amorphous Co–W–B (49 at.% Co, 9 at.% W and 42 at.% B) by ML-r2SCAN (remark: a learned potential made the glass) → E_form 0.0 eV/atom
FeRu3(0001) slab in P63/mmc, no. 194 by ML-r2SCAN → r2SCAN E_ad(NH3) -1.0 eV